Predictions of a model fitted to DFT for possibly hypothetical materials (not first-principles results).

Calculations on Hf2Fe6Co5Re (space group P63/mmc) with ML-r2SCAN yield a L* (CIELAB colour) of 81.3.

Calculations on YAlV2O8 (space group P-3m1) with ML-r2SCAN shifted to the HSE06 gap + SOC yield a direct optical absorption coefficient α at λ = 589 nm of 0.0 per μm.